Surrogate-model predictions

- InGaZnO4 (indium gallium zinc oxide) (P2/m), defect pair of a tantalum atom occupying an indium lattice site and a fluorine atom occupying an oxygen lattice site (TaIn–FO), alloy with ordered site occupancy: ML-predicted HSE06 hybrid DFT binding energy (positive if they attract) (Fermi level at the conduction band's bottom) -0.61 eV